Machine-learning estimates, not calculations

monoclinic HfO2 (P21/c), Li on Hf's site next to interstitial Cu
functional: estimated HSE06
equilibrium binding energy at the host's own trapped hole's level: 0.36 eV

Si-I, titanium at a substitutional site adjacent to a vanadium interstitial defect
functional: ML-HSE06
pair binding energy (Fermi energy at the conduction band edge, energy cost of separating the pair): 0.44 eV

bixbyite Sc2O3, Ca substituting for Sc directly beside the Y_Sc substitutional defect
functional: ML-predicted HSE06
energy released by the reaction Ca_Sc(0) + Y_Sc(0) → Ca_Sc–Y_Sc(0): 0.11 eV

α-quartz SiO2, F interstitial beside an O vacancy
functional: ML-HSE06
binding energy (positive if they attract) (v_O(0) + F_i(-1) → v_O–F_i(-1)): 0.49 eV